Estimates, from a fitted model

For each compound: ML-estimated thermal conductivity [W/(cm K)]; ML-estimated tensile modulus [gigapascals]; ML-estimated thermal expansion coefficient [ppm/°C]; ML-estimated H_V [GPa]; ML-estimated formation enthalpy [eV/atom]
Nd6Li5CsTe3S9: 0.0124 63 16.7 2.62 -1.9
ZrNiP: 0.114 244 10.4 9.1 -1.2
Al5In3O12: 0.089 263 6.5 13.4 -2.9
C2/m Ca2NiFe2: 0.141 65 17.0 2.73 -0.02
Pna2_1 AlLiS2: 0.102 60 9.0 2.66 -1.5
Y2BaS4: 0.0189 83 11.7 3.13 -2.5
Gd4SiNi: 0.0185 71 12.2 3.25 -0.51
In0.86Co0.14Sb: 0.064 62 13.1 2.61 -0.14
CeNaSe2: 0.0171 55 16.0 1.69 -2.0
Sr9Al4Sb6As4: 0.0100 61 13.8 3.13 -1.0
Al1.97ZnCr0.03O4: 0.105 278 6.7 14.3 -3.1
I-4 Cu1.94Ag0.06ZnGeSe4: 0.0262 74 9.6 2.98 -0.45
Y4Cu12S13: 0.0138 86 12.6 2.76 -1.0
In4CdSiAs5P: 0.0252 76 6.1 4.44 -0.28
Ca1.008Mg0.8856Sr0.0984Fe0.005Mn0.003C2O6: 0.0485 112 13.4 3.83 -2.4
Pnma Bi6I0.3Cl2.7O7F: 0.0082 62 17.9 1.53 -1.4